a-Al-Mg-Ti-Si-O (cation ratio Al:Mg:Ti:Si = 49:39:7:5) / an ML model of a learned potential / mass density 2.91 g/cm³
a-Mg19Al12In11.6Sc3.7O41.4N12.4 / an ML model of a learned potential / mass density 3.68 g/cm³
amorphous gallium-arsenic-tellurium-selenium (9 at.% Ga, 10 at.% As, 21 at.% Te and 60 at.% Se) / an ML model of a learned potential / mass density 4.70 g/cm³
amorphous silicon-antimony-tellurium-selenium (15 at.% Si, 12 at.% Sb, 28 at.% Te and 45 at.% Se) / an ML model of a learned potential / mass density 4.45 g/cm³